# A fitted model's guesses for known or invented materials

ML-r²SCAN gives monoclinic calcium silicon nitride (space group P2$_{1}$/c, no. 14) an electron effective mass m* of 0.6 mₑ. ML-r²SCAN+rVV10 gives triclinic C$_{3}$H$_{5}$Ge$_{5}$O$_{6}$ (space group P$\bar{1}$, no. 2) an electron effective mass m* of 1.1 mₑ. ML-r²SCAN+rVV10 predicts that Ni(ClO4)2 (space group R-3) has an electron effective mass m* of 30 mₑ. ML-HSE06 with spin-orbit coupling where it matters, over all directions gives Ag8Ba4CeSe16Sn3 (space group C2/m, no. 12) (carriers: electrons) an electron effective mass m* of 13 mₑ. ML-r²SCAN+U gives monoclinic Cu$_{2}$Mg(PO$_{4}$)$_{2}$ (space group P2$_{1}$/c, no. 14) an electron effective mass m* of 19 mₑ. ML-r²SCAN+rVV10 predicts that triclinic C$_{5}$H$_{13}$N$_{3}$O$_{4}$S (space group P$\bar{1}$, no. 2) has an electron effective mass m* of 6 mₑ. ML-r²SCAN+rVV10 gives monoclinic C$_{10}$H$_{12}$IN$_{3}$O (space group C2/c, no. 15) an electron effective mass m* of 6 mₑ. ML-r²SCAN+rVV10 gives cubic Sr-Ag-Bi compound Sr$_{2}$AgBi (space group Fm$\bar{3}$m, no. 225) an electron effective mass m* of 0.15 mₑ.